Surrogate-model predictions

- NbRu (101) [P4/mmm]/Ru7B3 (10-10) [P63mc] junction: ML-r2SCAN+rVV10 ideal work of separation (W_sep) 5.25 J m⁻²
- F-43m HfPdSn(100) on P63/mmc MoSe2(0001): ML-r2SCAN+rVV10 ideal work of separation (W_sep) 0.74 J m⁻²
- MnPd (001) [P4/mmm]/ScAl3 (110) [Pm-3m] junction: ML-r2SCAN+rVV10 ideal work of separation (W_sep) 3.44 J m⁻²
- WB (001) [I41/amd]/Cs2P3 (001) [Fmmm] junction: ML-r2SCAN+rVV10 (remark: this method failed a lab check: work of separation) ideal work of separation (W_sep) 0.48 J m⁻²
- CoPt (101) [P4/mmm]/Ti8C5 (01-15) [R-3m] junction: ML-r2SCAN+rVV10 ideal work of separation (W_sep) 3 J m⁻²
- Cu3Ge (001) [Pmmn]/Bi2SiO5 (110) [Cmc21] junction: ML-r2SCAN+rVV10 (remark: this method failed a lab check: work of separation) ideal work of separation (W_sep) 0.88 J m⁻²
- Cu3Au (100) [Pm-3m]/MoO2 (101) [P42/mnm] junction: ML-r2SCAN+rVV10 ideal work of separation (W_sep) 2.01 J m⁻²
- TaN (10-11) [P-62m]/AgAlSe2 (110) [I-42d] junction: ML-r2SCAN+rVV10 (remark: this method failed a lab check: work of separation) ideal work of separation (W_sep) 1.65 J m⁻²
- PdCu3 (100) [Pm-3m]/NdOBr (001) [P4/nmm] junction: ML-r2SCAN+rVV10 (remark: this method failed a lab check: work of separation) ideal work of separation (W_sep) 0.45 J m⁻²
- Pm-3m CsPbF3(100) on F-43m BAs(100): ML-r2SCAN+rVV10 ideal work of separation (W_sep) 0.49 J m⁻²
- PbSe (100) [Fm-3m]/YN (100) [Fm-3m] junction: ML-r2SCAN+rVV10 ideal work of separation (W_sep) 0.67 J m⁻²
- interface between Cd (0001) and C (0001) (graphite structure): ML-r2SCAN+rVV10 (remark: this method failed its lab check) separation work 0.36 J m⁻²
- Al (100) [Fm-3m]/Hf (10-10) [P63/mmc] junction: ML-r2SCAN+rVV10 ideal work of separation (W_sep) 3.24 J m⁻²
- Bi (01-15) [R-3m]/Mo2N (101) [I41/amd] junction: ML-r2SCAN+rVV10 ideal work of separation (W_sep) 2.59 J m⁻²
- I4/mmm KrF2(101) on Pmn21 Cu3AsS4(010): ML-r2SCAN+rVV10 ideal work of separation (W_sep) 0.7 J m⁻²
- CrB (010) [Cmcm]/CdSnAs2 (110) [I-42d] junction: ML-r2SCAN+rVV10 (remark: this method failed a lab check: work of separation) ideal work of separation (W_sep) 2.7 J m⁻²
- Pm-3m ScPd3(111) on I4/mmm In(110): ML-r2SCAN+rVV10 ideal work of separation (W_sep) 2.45 J m⁻²
- I4/mcm CoSn2(100) on Cmcm VB(001): ML-r2SCAN+rVV10 ideal work of separation (W_sep) 2.5 J m⁻²
- ZrSiSe (001) [P4/nmm]/LaNi2 (100) [Fd-3m] junction: ML-r2SCAN+rVV10 ideal work of separation (W_sep) 1.44 J m⁻²
- interface between CuAu (101) and MgF2 (100) (rutile structure): ML-r2SCAN+rVV10 (remark: this method failed a lab check: a work of adhesion's change between two substrates) separation work 0.39 J m⁻²
- HoMg (100) [Pm-3m]/Ga2O3 (100) [C2/m] junction: ML-r2SCAN+rVV10 (remark: this method failed a lab check: work of separation) ideal work of separation (W_sep) 2.16 J m⁻²
- interface between CoAl (110) and SrO-terminated SrTiO3 (001) (cubic perovskite structure): ML-r2SCAN+rVV10 (remark: this method failed a lab check: a work of adhesion's change between two substrates) separation work 0.84 J m⁻²
- Pm-3m ScPt3(111) on P63/mmc MoTe2(0001): ML-r2SCAN+rVV10 (remark: this method failed a lab check: work of separation) ideal work of separation (W_sep) 1.24 J m⁻²
- V (111) [Im-3m]/TeO3 (01-12) [R-3c] junction: ML-r2SCAN+rVV10 (remark: this method failed a lab check: work of separation) ideal work of separation (W_sep) 8.37 J m⁻²
- TiRe (100) [Pm-3m]/TiRu (110) [Pm-3m] junction: ML-r2SCAN+rVV10 ideal work of separation (W_sep) 5.12 J m⁻²
- Ni (111) [Fm-3m]/RbYS2 (10-11) [R-3m] junction: ML-r2SCAN+rVV10 (remark: this method failed a lab check: work of separation) ideal work of separation (W_sep) 1.06 J m⁻²
- P-6m2 MoP(10-10) on I41/a SrZnF4(101): ML-r2SCAN+rVV10 (remark: this method failed a lab check: work of separation) ideal work of separation (W_sep) 0.77 J m⁻²
- BaHCl (001) [P4/nmm]/NaCl (100) [Fm-3m] junction: ML-r2SCAN+rVV10 ideal work of separation (W_sep) 0.22 J m⁻²
- SnO2 (110) [P42/mnm]/RbCaF3 (110) [Pm-3m] junction: ML-r2SCAN+rVV10 ideal work of separation (W_sep) 1.14 J m⁻²
- Al (110) [Fm-3m]/Zr3Te (110) [I-4] junction: ML-r2SCAN+rVV10 ideal work of separation (W_sep) 3.86 J m⁻²
- P63mc Ru7B3(10-10) on Im-3m Mo(110): ML-r2SCAN+rVV10 ideal work of separation (W_sep) 5.4 J m⁻²
- Nb5Te4 (100) [I4/m]/TaB (001) [Cmcm] junction: ML-r2SCAN+rVV10 ideal work of separation (W_sep) 1.5 J m⁻²